compound  space group  system  functional  remark  result
Hf₈ReOs₇  Pm-3m  Re–Hf antisite pair, charge: 0  ML-r2SCAN meta-GGA  -  site-exchange energy for two neighboring atoms 3.14 eV
Ru(0001) on CdF2(111) (fluorite structure)  -  -  ML-r2SCAN+rVV10 with HSE06 band edges  -  Schottky barrier to the conduction band 0.63 eV
Li₄CaH₆  Cmcm  -  ML-r2SCAN meta-GGA  -  valence-band hole effective mass 1.18 m0
cubic CuI(110)/TiO₂(101) [I4₁/amd] junction  -  -  ML-r2SCAN+rVV10  this method failed a lab check  work of separation per unit area 0.24 J m⁻²